Surrogate-model predictions

ML-estimated HSE06 predicts that substitutional calcium on the silicon sublattice next to interstitial lithium in α-quartz SiO2 [P3221] (remark: shallow levels aren't counted) has a transition level above valence band (+2/+1) of 0.35 eV.

estimated r2SCAN gives interstitially diffusing P in the -1 charge state in Cu2O [Pn-3m] (cuprite) a migration barrier of 0.64 eV.